Estimates, from a fitted model

For each compound: ML-estimated electron affinity [electron volts]; ML-estimated formation enthalpy [eV/atom]
Mg1.63Si0.37N2: 1.2, -1.03
C3 Cd1 N3 O3 Rb1: 1.7, -0.76
beryllium zinc arsenide BeZn2As2: 3.5, -0.28